Q: What does ML-r2SCAN+rVV10 give for non-crystalline B37Si63 (ρ = 2.424 g/cm³) (remark: a learned potential made the glass)?
A: The formation energy is 0.3 eV per atom.

Task: estimate the ML-HSEsol result for tetragonal TlAsS4 (I-4, no. 82).
Answer: static k value 11

Task: estimate the ML-r2SCAN+rVV10 result for face-centered cubic lead(100) deposited on tetragonal terbium phosphate (110) (remark: this method failed a lab check).
Answer: interface separation energy 0.4 J/m^2

Task: estimate the ML-r2SCAN+rVV10 result for Pm-3m LaPb3(100) on Pmn21 AgCd2GaS4(100) (remark: this method failed a lab check).
Answer: interface separation energy 1.2 J/m^2

Q: What does ML-RPBE give for the (113) surface of Fe3Co4Ge (P4/mmm)?
A: The hydrogen adsorption energy calculated with the RPBE functional is -0.5 eV.

Q: What does ML-DFT-r2SCAN give for hexagonal Ga3Ge6N11 (P-62m, no. 189)?
A: The rigidity modulus is 83 GPa.

Q: What does ML-r2SCAN+rVV10 give for single-layer h-BN contacted by magnesium(10-10)?
A: The work per unit area to rigidly separate the interface is 0.2 J/m^2.

Task: estimate the ML-DFT-r2SCAN result for the a-Al2O3–Sb3Ag interface (remark: a learned potential made the glass; this method failed a lab check).
Answer: effective gate work function φm,eff 4.6 eV

Q: What does ML-DFT-r2SCAN give for Zr3ScZn2Ir18 (P4/mmm)?
A: The ħω_p is 4.8 eV.

Task: estimate the ML-r2SCAN+rVV10 with HSE06 band edges result for a hexagonal zinc oxide (10-10)/tetragonal copper gallium diselenide (103) junction, lattice match 2.
Answer: valence band lineup (film measured from the substrate) -1.7 eV

Task: estimate the ML-DFT-r2SCAN result for tetragonal Sn12Zn2YSr3Ba5 (P4/mbm, no. 127).
Answer: ħω_p 2.3 eV

Q: What does ML-r2SCAN+U give for Zn2Cd(PS4)2 (C2/m) (remark: without LO-TO splitting)?
A: The maximum zone-center phonon frequency (no LO-TO splitting) is 598 cm^-1.

Task: estimate the ML-DFT-HSE06 result for a magnesium substitutional on yttrium in y-YDS (remark: further charges may be stable).
Answer: (-/0) CTL above the VBM 1.0 eV

Q: What does ML-DFT-r2SCAN give for a neutral Pb vacancy in Ba2Au7Pb12 (P-3) (Pb-rich)?
A: The defect formation enthalpy ΔHf is 0.6 eV.

Q: What does ML-r2SCAN+rVV10 give for non-crystalline ZrO2-HfO2-Ta2O5-Al2O3 (molar ratio 44.4:44.4:7.2:3.9) (remark: a learned potential made the glass)?
A: The elastic modulus is 137 GPa.

Task: estimate the ML-DFT-r2SCAN result for cubic ytterbium rhodium arsenide (Yb4Rh7As6) (Im-3m, no. 229).
Answer: ħω_p 1.9 eV

Task: estimate the ML-r2SCAN+U result for rhombohedral Ti3Mn2GeO12 (R-3m, no. 166).
Answer: hole effective mass mh* 2.3 m_e

Q: What does ML-DFT-r2SCAN give for a dilute Bi solute in Fe (Im-3m)?
A: The heat of solution with respect to the pure elemental solute is 2.7 eV.

Task: estimate the ML-HSE06+SOC result for the junction between MgxZn1−xO (x = 0.375) and AlxGa1−xN (x = 0.3125) on AlN(10−10) (remark: this method failed a lab check).
Answer: conduction band lineup (second layer measured from the first layer) 0.3 eV

Task: estimate the ML-r2SCAN with HSE06 band edges result for Pt3Pb in contact with β-Ga2O3(001) (remark: this method failed a lab check).
Answer: φBn 1.2 eV

Task: estimate the ML-r2SCAN+U result for tetragonal yttrium tantalum vanadium oxide (YTaV7O15) (P4_2nm, no. 102).
Answer: formation energy from the elements -2.8 eV per atom

Task: estimate the ML-HSE06+SOC result for In0.4375Ga0.5625As/In0.1875Ga0.8125As0.3125P0.375Sb0.3125 on In0.25Al0.75As(001) (remark: this method failed a lab check).
Answer: valence band lineup (first layer measured from the second layer) -0.2 eV

Task: estimate the ML-r2SCAN+rVV10 result for single-layer bismuth oxyiodide contacted by cobalt disilicide (111).
Answer: work per unit area to rigidly separate the interface 0.3 J/m^2

Q: What does ML-HSE06 with spin-orbit coupling where it matters, over all directions give for rhombohedral O5PoTe4 (R3m, no. 160)?
A: The electron effective mass is 0.4 m_e.

Task: estimate the ML-DFT-PBEsol result for triclinic strontium titanium oxide (Sr3Ti2O7) (P-1, no. 2).
Answer: K0 136 GPa

Q: What does ML-DFT-r2SCAN give for hexagonal Ni2GaCr4MgN3 (P6_3/mmc, no. 194)?
A: The rigidity modulus is 104 GPa.

Task: estimate the ML-HSE06+SOC result for In0.5Al0.5As/In0.625Al0.375P on AlAs(110) (remark: this method failed a lab check).
Answer: conduction band lineup (second layer measured from the first layer) 0.2 eV

Task: estimate the ML-r2SCAN with HSE06 band edges result for TiNi2Ga in contact with silicon(100), with segregated In (remark: this method failed a lab check).
Answer: φBn 0.4 eV

Q: What does ML-HSE06+SOC give for the junction between AlxGa1−xSb (x = 0.875) and Al0.375Ga0.625As0.625Sb0.375 on Al0.375Ga0.625Sb(001) (remark: this method failed a lab check)?
A: The conduction band lineup (second layer measured from the first layer) is -0.7 eV.

Q: What does ML-r2SCAN+rVV10 with HSE06 band edges give for the rhodium(001)/lanthanum indate (001) (orthorhombic perovskite structure) interface?
A: The φBn is 1.8 eV.

Task: estimate the ML-DFT-HSE06 result for Dy4Se3O4 (C2/m).
Answer: ε∞ 6.2

Task: estimate the ML-DFT-r2SCAN result for Nb3Ga in contact with gallium arsenide (100).
Answer: interface energy per unit area 0.5 J/m^2